Predictions of a model fitted to DFT

ML-r2SCAN+rVV10 with HSE06 band edges run on Rb3OI [Pm-3m], N(O) (remark: further charges may be stable) finished: (0/+1) charge transition level above the VBM = 0.9 eV
ML-DD-RSH-CAM run on C17H13N3O [P-1], V(O) (remark: further charges may be stable) finished: (0/+1) charge transition level above the VBM = 1.5 eV
ML-DD-RSH-CAM run on ordered Ga0.25Al0.75N [Pm], V(N) (remark: further charges may be stable) finished: (0/+1) charge transition level above the VBM = 4.6 eV
ML-DD-RSH-CAM run on C20H14O2 [P-1], Cl(O) (remark: further charges may be stable) finished: (0/+1) charge transition level above the VBM = 1.8 eV
ML-r2SCAN+rVV10 with HSE06 band edges run on ordered Cd0.5Zn0.5Se [P-4m2], In(Cd) (remark: further charges may be stable) finished: (0/+1) charge transition level above the VBM = 1.8 eV
ML-HSE06 run on Ni5Al6O14 [Imm2], Ni on O's site (remark: further charges may be stable) finished: (0/+1) charge transition level above the VBM = 2.1 eV
ML-HSE06 run on orthorhombic antiperovskite Ca3SiO [Pnma], V(O) (remark: further charges may be stable) finished: (0/+1) charge transition level above the VBM = 0.2 eV
ML-DD-RSH-CAM run on Ca2PdO4 [Pbam], Fe(Ca) (remark: further charges may be stable) finished: (0/+1) charge transition level above the VBM = 1.8 eV
ML-HSE06 run on Sr2MgTeO6 [C2/m], Cl(O) (remark: further charges may be stable) finished: (0/+1) charge transition level above the VBM = 3.7 eV
ML-DD-RSH-CAM run on ZrI2 [P21/m], Se on I's site (remark: further charges may be stable) finished: (0/+1) charge transition level above the VBM = 0.1 eV
ML-DD-RSH-CAM run on CsSc5S8 [C2/m], V(S) (remark: further charges may be stable) finished: (0/+1) charge transition level above the VBM = 2.8 eV
ML-HSE06 run on Sc2O3 [C2/m], N on O's site (remark: further charges may be stable) finished: (0/+1) charge transition level above the VBM = 1.5 eV
ML-r2SCAN with HSE06 band edges run on La5O2NSe4 [C2/m], O(N) (remark: further charges may be stable) finished: (0/+1) charge transition level above the VBM = 2.2 eV
ML-r2SCAN+rVV10 with HSE06 band edges run on K2MgHfSe4 [P2/m], Se(i) (remark: further charges may be stable) finished: (0/+1) charge transition level above the VBM = 0.3 eV
ML-HSE06 run on AgMgVO4 [Pnma], H(i) (remark: further charges may be stable) finished: (0/+1) charge transition level above the VBM = 2.4 eV
ML-r2SCAN with HSE06 band edges run on MgHgSn2P4 [I-4], V(P) (remark: further charges may be stable) finished: (0/+1) charge transition level above the VBM = 0.6 eV